Surrogate-model predictions for possibly hypothetical materials (not first-principles results)

When migration of the Ag interstitial in Ag3Sc2Sn2 (I4/mmm, tetragonal) (path: the easiest) is calculated with ML-r²SCAN on a learned potential's paths, the migration barrier is 0.20 eV.